Calculated results with some random noise added

Within approximate r2SCAN meta-GGA, beryllium hopping between interstitial positions in gallium monoarsenide (+2 charge state) is found to have a migration barrier (in all three dimensions) of 0.98 eV.
Diffusion of germanium-site tin via germanium vacancies in germanium(IV) oxide [No. 136] (rutile, -4 charge state) was studied in approximate r2SCAN meta-GGA, where its migration barrier (along [0 0 1]) equals 3.27 eV.
S migration by the interstitial mechanism in ZrO2 [P21/c] (monoclinic, charge +2) was studied in approximate HSE06 hybrid DFT, where its migration barrier (within the (1 0 0) plane) equals 2.23 eV.
C migration by the interstitial mechanism in TiO2 [I41/amd] (anatase, charge +4) was studied in approximate r2SCAN meta-GGA, where its migration barrier (in all three dimensions) equals 1.62 eV.
Within approximate HSE06 hybrid DFT, boron hopping between interstitial positions in indium gallium zinc oxide [No. 10] (ordered crystalline, +3 charge state) is found to have a migration barrier (along [0 1 0]) of 0.83 eV.
Magnesium hopping between interstitial positions in boron nitride [No. 216] (zinc-blende, +2 charge state) was studied in approximate r2SCAN meta-GGA, where its migration barrier (in all three dimensions) equals 1.27 eV.
Carbon hopping between interstitial positions in cobalt disilicide [No. 225] (fluorite-type) was studied in approximate r2SCAN meta-GGA (remark: The final single points moved r2SCAN's barrier by -0.31 eV, so it depends on the k-points, or on which electronic state a run finds; In r2SCAN a form with the displaced host atom further from the guest, or the host further rearranged, lies up to 0.5 eV below the lowest compact form), where its migration barrier (at least along [0 1 1]) equals 1.22 eV.
Oxygen hopping between interstitial positions in titanium(III) nitride was studied in approximate r2SCAN meta-GGA, where its migration barrier (in all three dimensions) equals 1.12 eV.
Hafnium hopping between interstitial positions in gallium monophosphide (neutral, unpaired electrons: 2) was studied in approximate r2SCAN meta-GGA, where its migration barrier (in all three dimensions) equals 1.63 eV.
Within approximate r2SCAN meta-GGA, diffusion of titanium-site chromium via titanium vacancies in titanium [No. 194] (hcp) is found to have a migration barrier (within the (0 0 1) plane) of 0.48 eV.
Within approximate HSE06 hybrid DFT, Be migration by the interstitial mechanism in Y2O3 [Ia-3] (bixbyite, charge +2) is found to have a migration barrier (in all three dimensions) of 2.22 eV.
Diffusion of tin-site lanthanum via tin vacancies in tin(IV) oxide [No. 136] (rutile, -5 charge state) was studied in approximate r2SCAN meta-GGA (remark: The guest and the vacancy have formal charges of one sign, so they may repel, and be kept together only by the definition), where its migration barrier (along [0 0 1]) equals 3.68 eV.
Within approximate HSE06 hybrid DFT, Ar migration by the interstitial mechanism in La2O3 [P-3m1] (hexagonal, charge 0) is found to have a migration barrier (within the (0 0 1) plane) of 0.4 eV.
Within approximate r2SCAN meta-GGA, diffusion of silicon-site phosphorus via silicon vacancies in carborundum [No. 186] (4H, +1 charge state) (remark: The program warned of excitonic_instability at the lowest form or on the highest hop, so an electronic state may not be the lowest; At the highest saddle the closed shell isn't the lowest electronic state; If the spin changes on the way, to 2 unpaired electrons, the barrier in r2SCAN could be as low as 5.53 eV; If the spin changes on the way, to 2 unpaired electrons, the barrier in HSE06 could be as low as 6.24 eV) is found to have a migration barrier (within the (0 0 1) plane) of 6.35 eV.
Within approximate HSE06 hybrid DFT, diffusion of silicon-site bismuth via silicon vacancies in elemental silicon (-1 charge state, unpaired electrons: 2) (remark: If the spin changes on the way, to 0 unpaired electrons, the barrier in r2SCAN could be as low as 1.65 eV; If the spin changes on the way, to 0 unpaired electrons, the barrier in HSE06 could be as low as 1.52 eV) is found to have a migration barrier (in all three dimensions) of 1.83 eV.
Within approximate r2SCAN meta-GGA, chlorine hopping between interstitial positions in tungsten(IV) sulfide [No. 194] (bulk 2H, +1 charge state) is found to have a migration barrier (within the (0 0 1) plane) of 0.13 eV.
Within approximate HSE06 hybrid DFT, Zn migration by the interstitial mechanism in SiGe [F-43m] (ordered zinc-blende, charge +2) is found to have a migration barrier (in all three dimensions) of 0.37 eV.
Diffusion of nickel-site zinc via nickel vacancies in nickel monosilicide [No. 62] (orthorhombic) was studied in approximate r2SCAN meta-GGA, where its migration barrier (along [0 1 0]) equals 2.18 eV.
Within approximate r2SCAN meta-GGA, chlorine hopping between interstitial positions in lanthanum aluminium oxide [No. 167] (rhombohedral, -1 charge state) (remark: The lowest form's or the saddle's largest moves, in the smaller cell and then in HSE06, add up to over 0.8 Å, so HSE06's value is less sure) is found to have a migration barrier (in all three dimensions) of 1.41 eV.
Within approximate r2SCAN meta-GGA, H migration by the interstitial mechanism in Co [P63/mmc] (hcp) is found to have a migration barrier (in all three dimensions) of 0.11 eV.
Diffusion of phosphorus-site nitrogen via phosphorus vacancies in indium monophosphide (+1 charge state) was studied in approximate r2SCAN meta-GGA, where its migration barrier (in all three dimensions) equals 2.49 eV.
Within approximate HSE06 hybrid DFT, Ni migration by the interstitial mechanism in CaF2 [Fm-3m] (fluorite-type, charge 0) is found to have a migration barrier (in all three dimensions) of 1.01 eV.
Within approximate HSE06 hybrid DFT, silicon hopping between interstitial positions in cadmium(II) telluride (+2 charge state) is found to have a migration barrier (in all three dimensions) of 0.93 eV.
S migration by the interstitial mechanism in AlAs [F-43m] (zinc-blende, charge 0) was studied in approximate r2SCAN meta-GGA, where its migration barrier (in all three dimensions) equals 0.7 eV.
Within approximate r2SCAN meta-GGA, iron hopping between interstitial positions in yttrium(III) fluoride [No. 62] (orthorhombic, neutral, unpaired electrons: 2) (remark: The lowest form's or the saddle's largest moves, in the smaller cell and then in HSE06, add up to over 0.8 Å, so HSE06's value is less sure) is found to have a migration barrier (along [0 1 0]) of 0.55 eV.
Manganese hopping between interstitial positions in magnesium monoxide (+2 charge state, unpaired electrons: 5) was studied in approximate HSE06 hybrid DFT, where its migration barrier (in all three dimensions) equals 0.24 eV.
Phosphorus hopping between interstitial positions in lithium metatantalate [No. 161] (rhombohedral, +5 charge state) was studied in approximate HSE06 hybrid DFT (remark: In r2SCAN a form with the displaced host atom further from the guest, or the host further rearranged, lies up to 1.1 eV below the lowest compact form; The lowest form's or the saddle's largest moves, in the smaller cell and then in HSE06, add up to over 0.8 Å, so HSE06's value is less sure), where its migration barrier (in all three dimensions) equals 2.29 eV.
Diffusion of oxygen-site carbon via oxygen vacancies in hafnium(IV) silicate [No. 141] (zircon-type, -2 charge state) was studied in approximate r2SCAN meta-GGA (remark: At the highest saddle the closed shell isn't the lowest electronic state), where its migration barrier (along [0 1 0]) equals 4.32 eV.
Within approximate HSE06 hybrid DFT, tin hopping between interstitial positions in aluminium nitride (+4 charge state) (remark: r2SCAN's barrier changed by -0.40 eV from the smaller supercell to the larger, so it may not be converged in the cell's size; In r2SCAN a form with the displaced host atom further from the guest, or the host further rearranged, lies up to 0.5 eV below the lowest compact form) is found to have a migration barrier (within the (0 0 1) plane) of 2.22 eV.
Diffusion of oxygen-site carbon via oxygen vacancies in diindium trioxide [No. 206] (bixbyite, neutral) was studied in approximate r2SCAN meta-GGA (remark: r2SCAN's barrier changed by -0.36 eV from the smaller supercell to the larger, so it may not be converged in the cell's size), where its migration barrier (at least along [1 1 1]) equals 1.49 eV.
Within approximate r2SCAN meta-GGA, magnesium hopping between interstitial positions in red copper oxide [No. 224] (cuprite, +2 charge state) (remark: The lowest form's or the saddle's largest moves, in the smaller cell and then in HSE06, add up to over 0.8 Å, so HSE06's value is less sure) is found to have a migration barrier (in all three dimensions) of 0.56 eV.
Within approximate HSE06 hybrid DFT, bromine hopping between interstitial positions in InGaAs2 [No. 115] (ordered zinc-blende, -1 charge state) is found to have a migration barrier (within the (0 0 1) plane) of 0.98 eV.